Estimates for ideal, clean interfaces

With ML-estimated r2SCAN+rVV10, we obtain for Nb3Pt(100)/Sb(0001) a W_sep of 2.5 J/m2.
Calculations on Pm-3m LaPd3(110) on P-3m1 Zr5Te6(11-20) with ML-estimated r2SCAN+rVV10 yield a W_sep of 2.4 J/m2.
Calculations on P4/mmm TiAlN2(110) [rock salt (100)] on F-43m InSb(100) with ML-estimated r2SCAN+rVV10 (remark: this method failed a lab check: work of separation) yield a W_sep of 0.8 J/m2.
With ML-estimated r2SCAN+rVV10, we obtain for Pd3Sn(111)/TiGa3(101) a W_sep of 2.9 J/m2.
With ML-estimated r2SCAN+rVV10, we obtain for Cr3Si(100)/CoSn(0001) a W_sep of 4.6 J/m2.
With ML-estimated r2SCAN+rVV10, we obtain for Ta3B2(100)/BaMg2As2(10-11) (remark: this method failed a lab check: work of separation) a W_sep of 1.5 J/m2.
Calculations on Pm-3m LiTl(111) on R-3m KNdS2(10-14) with ML-estimated r2SCAN+rVV10 (remark: this method failed a lab check: work of separation) yield a W_sep of 0.7 J/m2.
Calculations on YAg(111)/Ti3AlC2(0001) with ML-estimated r2SCAN+rVV10 yield a W_sep of 3 J/m2.
With ML-estimated r2SCAN+rVV10, we obtain for CuScO2(11-20)/MgAl2O4(100) a W_sep of 2.4 J/m2.
With ML-estimated r2SCAN+rVV10, we obtain for Nb(110)/CuAlTe2(001) (remark: this method failed a lab check: work of separation) a W_sep of 2.1 J/m2.
Calculations on LiI(110)/TiO2(112) [I41/amd] with ML-estimated r2SCAN+rVV10 yield a W_sep of 0.4 J/m2.
Calculations on IrO2(110)/Ti4O5(100) with ML-estimated r2SCAN+rVV10 yield a W_sep of 5 J/m2.
With ML-estimated r2SCAN+rVV10, we obtain for IrO2(101)/Pt(111) a W_sep of 2.3 J/m2.
With ML-estimated r2SCAN+rVV10, we obtain for TiAl(101)/Re(0001) a W_sep of 5.3 J/m2.
Calculations on LaZn5(10-10)/Ca(100) with ML-estimated r2SCAN+rVV10 yield a W_sep of 1.9 J/m2.
Calculations on TiSb2(110)/ScAl3N4(010) [wurtzite (11-20)] with ML-estimated r2SCAN+rVV10 (remark: this method failed a lab check: work of separation) yield a W_sep of 1.3 J/m2.
Calculations on PrMg2(100)/NbAs(001) with ML-estimated r2SCAN+rVV10 yield a W_sep of 3 J/m2.
Calculations on P63/mmc Os(10-11) on P63/mmc Tb(10-10) with ML-estimated r2SCAN+rVV10 yield a W_sep of 4.5 J/m2.
With ML-estimated r2SCAN+rVV10, we obtain for ZrRh3(111)/Er(0001) a W_sep of 4.1 J/m2.
With ML-estimated r2SCAN+rVV10, we obtain for Nb3Te(111)/W2B(101) a W_sep of 5 J/m2.
With ML-estimated r2SCAN+rVV10, we obtain for Al(100)/CuPN2(101) (remark: this method failed a lab check: work of separation) a W_sep of 2.7 J/m2.
With ML-estimated r2SCAN+rVV10, we obtain for Mo(110) on N-terminated Ta2N(−12−11) (remark: this method has passed no lab check, and failed one on pairs that react) a W_sep of 4.4 J/m2.
Calculations on tetragonal BaTiO3(100)/Cu3VSe4(100) with ML-estimated r2SCAN+rVV10 yield a W_sep of 1 J/m2.
Calculations on Au(001) on Mo2N(100) with ML-estimated r2SCAN+rVV10 (remark: this method has passed no lab check, and failed one on pairs that react) yield a W_sep of 2.8 J/m2.